Estimates, from a fitted model

The ML-estimated bandgap of K2BaV1.6Cu0.4Se11 is 0.9 electron volts (room temperature). The ML-estimated Debye temperature of Pd(Sb3Ru)4 is 232 K (room temperature). The ML-estimated bulk modulus of FeRu2O4 (iron ruthenium oxide) is 232 GPa (room temperature). The ML-estimated index of refraction of Na3Al3CdSeS6 is 2.0 (room temperature). The ML-estimated bandgap of RbSbO2 is 3.0 electron volts (room temperature). The ML-estimated elastic constant C11 of Fe1.12Rh0.88 is 290 GPa (room temperature). The ML-estimated bandgap of KErGa3CrO8 is 2.8 electron volts (room temperature). The ML-estimated in-plane lattice constant of Ca3NiPtO6 (calcium nickel platinum oxide) (space group #167) is 6.6 Å (room temperature).